- Sc6V2RhO3 (P-3m1): ML-r²SCAN enthalpy of formation -1.76 eV/atom
- amorphous As44S16Ti27Se13: ML-r²SCAN+rVV10 (remark: a learned potential made the glass) energy of formation from the elements -0.60 eV/atom